ML estimates for materials that may not exist:

When the VRh3(110)/CaGa4O7(100) interface is calculated with ML-r2SCAN+rVV10 with HSE06 band edges (remark: this method failed a lab check), the Schottky barrier height for electrons is 1.12 eV.